Please note that all values here are machine-learned estimates of the indicated method's results, not actual calculations or measurements. Some random noise has been added.

Next is an extra copper atom between lattice sites at the a-Al2O3/Si(100) interface (remark: an idealized interface; a learned potential made the glass), where estimated r2SCAN meta-GGA puts the dopant segregation energy (best interface site relative to the semiconductor interior, negative if the interface is preferred) at about -1.0 eV.
Estimated interfacial work of separation for the In(101)/orthorhombic perovskite-structured YAlO3(100) junction incorporating 11.4 atoms/nm² of zirconium (remark: not checked against measurements) (estimated r2SCAN meta-GGA): about 2.50 J m⁻².
Within the estimated r2SCAN meta-GGA approximation, the best-site segregation energy for a single vanadium interstitial at the buried interface of Pb-covered Si(100) (remark: an idealized interface) takes the value about -0.5 eV.
The estimated r2SCAN meta-GGA minimum segregation energy (interface minus semiconductor interior, at the most favourable site) for an interface between Zr3In and Si(100) containing carbon at an interstitial site (remark: an idealized interface) is -3.3 eV.
For O on F's site next to Si on F's site in CaF2 (Fm-3m), the estimated HSE06 hybrid DFT binding energy (positive if they attract) (between neutral defects) is about 3.35 eV.
System: Ru(0001)/fluorite-structured CdF2(111) with sulfur at a coverage of 0.15 ML between film and substrate (remark: not checked against measurements); functional: estimated r2SCAN meta-GGA; work of separation (relaxed, with the impurity staying on whichever surface gives the lower energy): 0.5 J m⁻².
In estimated HSE06 hybrid DFT, the association energy for neutral pair from neutral constituents (positive = bound) associated with Se on Ge's site next to Ta on Ge's site in diamond-cubic Ge (Fd-3m) is 1.23 eV.
The estimated r2SCAN meta-GGA prediction for the relaxed work of separation of Ca(001) on aluminium diboride-structured ScB2(10-11) with 1.3e15 manganese atoms per square centimetre between them (remark: not checked against measurements) is 2.4 J m⁻².
System: the Ir(001)/bixbyite-structured Y2O3(110) stack with 3.8e14 chromium atoms per square centimetre between the layers (remark: not checked against measurements); functional: estimated r2SCAN meta-GGA; relaxed work of separation: 1.95 J m⁻².
The estimated HSE06 hybrid DFT overall binding energy for the As3AlV complex in Si (elemental silicon) (remark: all defects neutral) is 6.4 eV.
Our estimated HSE06 hybrid DFT estimate of the sequential binding energy (energy with which the preformed neutral cluster holds one further neutral interstitial) for a vacant site bordered by three Sn in substitutional positions in Ge after capturing an interstitial boron atom is 4.7 eV.
The binding energy (positive if they attract) (between neutral defects) obtained with estimated HSE06 hybrid DFT for a vanadium substitutional on boron neighboring the niobium interstitial in boron nitride (F-43m) is about 1.5 eV.
With exchange and correlation described by estimated r²SCAN+rVV10, the relaxed work of separation for Ag(001) on rhombohedral MoB2-structured MoB2(10-14) with fluorine impurities at 7.1e14 cm⁻² trapped beneath the film (remark: this method has passed no lab check, and failed one on pairs that react) is about 1.0 J m⁻².
Q: What is the estimated r2SCAN meta-GGA segregation energy (negative when the best interface site is more stable than a site inside the semiconductor) for substitutional tin on the Ge site at the junction of Nb5Si3 (relaxed from COD 1528784) and Ge(111) (remark: an idealized interface)? A: -0.24 eV.
System: a cluster of four Ge substituted next to a vacancy in diamond cubic Si (Fd-3m) after capturing one tungsten atom in an interstitial position (remark: all defects neutral); functional: estimated HSE06 hybrid DFT; incremental interstitial binding energy: about 2.9 eV.
Method: estimated r²SCAN+rVV10; property: relaxed film-substrate work of separation; structure: AgMg(110)/Si-terminated 312 MAX-structured Ti3SiC2(0001) with sulfur at 0.42 monolayer coverage between film and substrate (remark: this method has passed no lab check, and failed one on pairs that react); value: 1.1 J m⁻².
